Values estimated by a neural network for possibly hypothetical materials

Hf3Li2Te7 [P2_1/m, no. 11] by ML-r2SCAN -> mean electron effective mass 0.6 electron masses
Ca6AgGa3 [P21/m] by ML-r2SCAN+rVV10 -> plasma frequency 1.7 eV